According to ML-r2SCAN+U, monoclinic Fr$_2$MnAs$_2$O$_6$ (C2/m) has a predicted E$_g$^dir of 3.1 eV.

At the ML-r2SCAN with HSE06 band edges level, TaNi2 on ZnTe(001) (remark: this method failed a lab check) shows a p-type SBH of 0.6 eV.

At the ML-r2SCAN+rVV10 level, monoclinic Ge$_{13}$H$_{14}$O$_7$ (C2/c) shows a cohesive energy (E$_{coh}$) of 3.7 eV atom⁻¹.

At the ML-DFT-r2SCAN level, orthorhombic LaMg$_2$TaN$_4$ (Pmn2$_1$) (temperature: 300 K) shows a constant-volume volumetric heat capacity ρc_v of 2.1 MJ/(m³ K).

According to ML-r2SCAN shifted to the HSE06 gap with spin–orbit coupling, tetragonal ordered Cs$_{0.6}$Na$_{0.4}$I$_{0.6}$Cl$_{0.4}$ (I4/mmm) has a zero-frequency electronic refractive index of 1.7.

At the ML-r2SCAN+U+rVV10 shifted to the HSE06 gap level, RhCu2MoCl8 (P-1) shows a Δn (long-wavelength limit) of 0.8.

According to ML-DFT-r2SCAN, orthorhombic LaMgIr (Pnma) has a R(450 nm) of 54 %.

According to ML-DFT-r2SCAN, orthorhombic Ca$_3$AcCe$_3$Si$_9$ (Pmc2$_1$) has a single-crystal elastic constant C33 of 122 GPa.

According to ML-DFT-r2SCAN, tetragonal Y$_2$Ru$_5$Ga$_9$ (I4/mmm) (remark: probably metallic, and in good metals electrons carry most of the heat) has a minimum lattice thermal conductivity κ$_{min}$ of 1.1 W/mK.

At the ML-DFT-r2SCAN level, monoclinic Hf$_2$InBiPt$_{12}$ (C2/m) shows an absorption cross section per unit volume of a small sphere in water from 400 to 700 nm of 10 μm²/μm³.

According to ML-DFT-r2SCAN, orthorhombic PmFeB$_4$ (Pbam) (remark: 4f moments left out) has an energy change from FM to the most stable non-FM ordering of -33 meV per magnetic atom.

According to ML-DFT-r2SCAN, cubic Ba$_2$CH$_6$ (Fm$\bar{3}$m) has a phonon cutoff frequency of 2216 cm-1.

According to ML-r2SCAN+rVV10, tetragonal ordered Al$_{0.6}$In$_{0.4}$As (P$\bar{4}$2m) has a Debye temperature from the mean phonon frequency of 384 K.

At the ML-DFT-r2SCAN level, orthorhombic CaIrZnAl (Cmc2$_1$) shows a single-crystal elastic constant C33 of 90 GPa.

At the ML-HSE06 with spin–orbit coupling level, the interface of ZnSe with Hg$_{0.5}$Zn$_{0.5}$S$_{0.9375}$Se$_{0.0625}$ grown on Hg$_{0.25}$Cd$_{0.75}$S(001) shows a predicted bandgap of ZnSe of 2.0 eV.

At the ML-r2SCAN+rVV10 and r2SCAN level, monoclinic K$_4$Ca$_3$CdBr$_6$F$_6$ (Cc) shows a frequency of the most intense IR-active phonon of 323 cm-1.

According to ML-r2SCAN+U, rhombohedral CuLaF$_6$ (R$\bar{3}$) has a phonon band center of 259 cm-1.

At the ML-r2SCAN+rVV10 level, monoclinic IrTeI (P2$_1$/m) shows a CB1–CB2 separation of 0.3 eV.

According to ML-r2SCAN+rVV10 and r2SCAN, monoclinic Bi$_2$BaO$_4$ (C2/m) has a hole polaron effective mass of 7 m_e.

According to ML-DFT-r2SCAN, the (001) surface of MgGaO4 (P2/c) has a filled surface-state position with respect to the VB maximum of 0.21 eV.

According to ML-r2SCAN+rVV10 shifted to the HSE06 gap, trigonal RbLiThBr$_6$ (P$\bar{3}$1c) has an ordinary index n$_o$ at 589 nm (E ⊥ c) of 1.8.

According to ML-DFT-r2SCAN, orthorhombic SrLaNiGaO$_5$ (Pbcm) has a d(log moment)/d(log volume) of 0.1.

At the ML-DFT-r2SCAN level, orthorhombic Ba$_3$PtAu (Cmmm) shows a universal anisotropy index A^U of 0.4.

According to ML-r2SCAN+rVV10, Fm-3m Pd(110) on Fm-3m Au(100) has a contact potential difference Φ(Pd) − Φ(Au) of -0.3 eV.